ordered Mg0.75Zn0.25Te (P-43m), Ni at the Mg position / ML-hybrid DFT (HSE06) (remark: further charges may be stable) / (0/−) thermodynamic transition level above the valence band edge 1.69 eV
molybdenum(IV) telluride (R3m), Sb at the Te position / ML-r2SCAN+rVV10 with HSE06 band edges (remark: further charges may be stable) / (0/−) thermodynamic transition level above the valence band edge 0.07 eV
Mg3BeSe4 (magnesium beryllium selenide) (P-43m), antisite Be on the Se sublattice / ML-hybrid DFT (HSE06) (remark: further charges may be stable) / (0/−) thermodynamic transition level above the valence band edge 3.24 eV
SnAg2TeSe2 (Cmc21), Al at the Sn position / ML-r2SCAN+rVV10 with HSE06 band edges (remark: further charges may be stable) / (0/−) thermodynamic transition level above the valence band edge 0.05 eV
HgCaTe4 (mercury calcium telluride) (P4/nbm), N at the Te position / ML-DD-RSH-CAM (remark: further charges may be stable) / (0/−) thermodynamic transition level above the valence band edge 0.00 eV
CrAsS3 (Pnma), C at the As position / ML-DD-RSH-CAM (remark: further charges may be stable) / (0/−) thermodynamic transition level above the valence band edge 0.74 eV
ZnBe4Te5 (zinc beryllium telluride) (R3m), vacant Zn site / ML-hybrid DFT (HSE06) (remark: further charges may be stable) / (0/−) thermodynamic transition level above the valence band edge 0.23 eV
As2Se3 (R-3m), As vacancy / ML-r2SCAN with HSE06 band edges (remark: further charges may be stable) / (0/−) thermodynamic transition level above the valence band edge 0.01 eV
ordered Sc0.25Ga0.75N (Cm), vacant Ga site / ML-hybrid DFT (HSE06) (remark: further charges may be stable) / (0/−) thermodynamic transition level above the valence band edge 1.69 eV
SrAu2SnSe4 (strontium gold tin selenide) (C2221), vacant Sr site / ML-r2SCAN+rVV10 with HSE06 band edges (remark: further charges may be stable) / (0/−) thermodynamic transition level above the valence band edge 0.05 eV
MgCu2SiTe4 (I-42m), antisite Cu on the Mg sublattice / ML-r2SCAN+rVV10 with HSE06 band edges (remark: further charges may be stable) / (0/−) thermodynamic transition level above the valence band edge 0.05 eV
ordered Hg0.25Zn0.75Te (P-4m2), antisite Te on the Hg sublattice / ML-r2SCAN+rVV10 with HSE06 band edges (remark: further charges may be stable) / (0/−) thermodynamic transition level above the valence band edge 1.25 eV